Surrogate-model predictions for real and hypothetical materials:

Formula & Space group & Theory & Refractive index at 589 nm \\
\hline
CoCdMn$_{3}$U$_{6}$Ba$_{9}$S$_{29}$ & P$\bar{3}$m1, #164 & ML-r²SCAN+rVV10 shifted to the HSE06 gap & 3.1 \\
YTiTaO6 & P-31c & ML-r²SCAN shifted to the HSE06 gap & 2.2 \\
NaGaGeS4 & I-4 & ML-r²SCAN+rVV10 shifted to the HSE06 gap & 2.2 \\
V$_{2}$O$_{5}$ & No. 8 & ML-r²SCAN shifted to the HSE06 gap & 2.4 \\